A fitted model's guesses for known or invented materials:

amorphous 70.2GeO2-14.9Al2O3-10.7SiO2-4.2In2O3 (mol%) | ML-r2SCAN+rVV10 (remark: a learned potential made the glass) | formation energy per atom -2.15 eV atom⁻¹
Ge4FeGa in R-3m | ML-DFT (r2SCAN) | intraband plasma frequency 3.36 eV
two-layer NaInAs4O12 | ML-r2SCAN+rVV10 (remark: this method failed a lab check) | ideal work of separation 0.450 J/m^2
amorphous Ta43Ti39Hf18 oxide | ML-r2SCAN with HSE06's shift (remark: a learned potential made the glass; this method failed a lab check) | estimated optical band gap (Tauc) 4.29 eV
YZr2Ru3 in P-3m1 | ML-DFT (r2SCAN) | bulk elastic modulus 167 GPa
MgZn7Se8 in F-43m, Li on Mg's site | ML-hybrid DFT (HSE06) (remark: further charges may be stable) | acceptor level (-1/0) above Ev 0.15 eV
1L-Sb2Te3 supported on titanium ditelluride | ML-r2SCAN+rVV10 | unrelaxed separation energy per unit area 0.26 J/m^2
Ca2Mg3Te2O3 in P6_3/mmc | ML-DFT (r2SCAN) (remark: without LO-TO splitting) | highest-frequency Γ mode without LO–TO splitting 627 cm^-1